Estimates for ideal, clean interfaces

Calculations on Fm-3m HoAs(100) on Cc Cu2GeSe3(010) with estimated r2SCAN+rVV10 (remark: this method failed a lab check: work of separation) yield a work of separation of 0.97 J/m². Calculations on P-6m2 WC(11-20) on I4/mmm TiH2(112) with estimated r2SCAN+rVV10 yield a work of separation of 3.3 J/m². Calculations on trigonal Rb<sub>2</sub>PtC<sub>2</sub> (11-20) with a monoclinic ScTaO<sub>4</sub> (010) overlayer with estimated r2SCAN+rVV10 yield a work of separation of 0.85 J/m². Calculations on P-3m1 HfTe2(0001) on Im-3m Nb(110) with estimated r2SCAN+rVV10 yield a work of separation of 1.53 J/m².